# Predictions of a model fitted to DFT (not simulated directly)

trigonal Rb3KRu2O8 [P-3m1] by ML-HSE06 -> estimated electronic band gap 2.65 eV
orthorhombic Sc2OI4 [Pnna] by ML-HSE06 -> estimated electronic band gap 2.85 eV
orthorhombic Er2WO6 [Pmn21] by ML-G0W0 with spin-orbit coupling (remark: 4f levels left out) -> estimated electronic band gap 5.01 eV
orthorhombic NaRhHfO4 [Imma] by ML-HSE06 -> estimated electronic band gap 3.29 eV
triclinic MgGe2B2O8 [P-1] by ML-HSE06 -> estimated electronic band gap 5.58 eV
TaTi13Al7N7 [P3m1] by ML-HSE06 -> estimated electronic band gap 0.00 eV
orthorhombic VAlRhO6 [Cmmm] by ML-HSE06 -> estimated electronic band gap 0.21 eV
Mg3CdS4 [R3] by ML-HSE06 -> estimated electronic band gap 3.70 eV
Y2Hf2O5Se2 [Pmmn] by ML-DD-RSH-CAM with spin-orbit coupling -> estimated electronic band gap 3.60 eV
hexagonal Ba3MoN3 [P63/m] by ML-HSE06 -> estimated electronic band gap 0.00 eV
trigonal SrLu2S3 [P-3m1] by ML-HSE06 -> estimated electronic band gap 0.00 eV
rhombohedral RbYTeSe [R3m] by ML-HSE06 -> estimated electronic band gap 2.10 eV
triclinic CsRaBiTeO6 [P-1] by an ML model of an optimally tuned hybrid with spin-orbit coupling -> estimated electronic band gap 2.83 eV
monoclinic Ca5MgTe3S3 [C2/m] by ML-DD-RSH-CAM with spin-orbit coupling -> estimated electronic band gap 2.69 eV
monoclinic BiCa4Cl11 [P21/m] by ML-DD-r2SCANH -> estimated electronic band gap 6.13 eV
monoclinic CaLa9Zn5C2 [C2] by ML-HSE06 -> estimated electronic band gap 0.00 eV